Estimates for ideal, clean interfaces

{"compound": "AuSn (10-11) [P6_3/mmc] deposited on SrCaSi (001) [Pnma]", "method": "estimated r2SCAN+rVV10", "remark": "this method failed a lab check: work of separation", "work of separation [J m-2]": 1.8}
{"compound": "Tl (0001) [P6_3/mmc] deposited on V3Sn (100) [Pm-3n]", "method": "estimated r2SCAN+rVV10", "work of separation [J m-2]": 1.6}
{"compound": "Zr2InN (0001) [P6_3/mmc] deposited on Nb3B2 (111) [P4/mbm]", "method": "estimated r2SCAN+rVV10", "work of separation [J m-2]": 4.39}
{"compound": "Ag (110) [Fm-3m] deposited on BaWO4 (001) [I4_1/a]", "method": "estimated r2SCAN+rVV10", "remark": "this method failed a lab check: work of separation", "work of separation [J m-2]": 0.6}
{"compound": "LaCd (111) [Pm-3m] deposited on Bi4Se3 (0001) [R-3m]", "method": "estimated r2SCAN+rVV10", "work of separation [J m-2]": 2.55}
{"compound": "NiPS3 (001) [C2/m] deposited on DyCl3 (021) [Cmcm]", "method": "estimated r2SCAN+rVV10", "work of separation [J m-2]": 0.18}
{"compound": "Fm-3m Pb(100) on Fm-3m TbAs(100)", "method": "estimated r2SCAN+rVV10", "work of separation [J m-2]": 0.8}
{"compound": "LaPt2 (100) [Fd-3m] deposited on Ag2ZnSnS4 (001) [I-42m]", "method": "estimated r2SCAN+rVV10", "remark": "this method failed a lab check: work of separation", "work of separation [J m-2]": 2.71}
{"compound": "YF3 (010) [Pnma] deposited on RbNdSe2 (10-14) [R-3m]", "method": "estimated r2SCAN+rVV10", "work of separation [J m-2]": 0.46}
{"compound": "Ti5Te4 (110) [I4/m] deposited on SrMoO4 (112) [I4_1/a]", "method": "estimated r2SCAN+rVV10", "remark": "this method failed a lab check: work of separation", "work of separation [J m-2]": 0.6}
{"compound": "InI (010) [Cmcm] deposited on GaN (110) [F-43m]", "method": "estimated r2SCAN+rVV10", "work of separation [J m-2]": 0.82}
{"compound": "Im-3m V(110) on R-3c AlF3(11-20)", "method": "estimated r2SCAN+rVV10", "remark": "this method failed a lab check: work of separation", "work of separation [J m-2]": 1.02}
{"compound": "Rb2Se (110) [Fm-3m] deposited on CrSBr (001) [Pmmn]", "method": "estimated r2SCAN+rVV10", "work of separation [J m-2]": 0.27}
{"compound": "Fm-3m Co2MnGa(100) on Fm-3m ScSe(100)", "method": "estimated r2SCAN+rVV10", "work of separation [J m-2]": 2.4}
{"compound": "LiTl (111) [Pm-3m] deposited on Ti2AlN (0001) [P6_3/mmc]", "method": "estimated r2SCAN+rVV10", "work of separation [J m-2]": 2.55}
{"compound": "Os (0001) on ZnTiO3 (10−14)", "method": "estimated r2SCAN+rVV10", "remark": "this method failed a lab check: a work of adhesion's change between two substrates", "work of separation [J m-2]": 1.78}